Task: estimate the ML-RPBE result for a TiV5C6(131) slab (C2/m).
Answer: DFT (RPBE) adsorption energy for C* 2.86 eV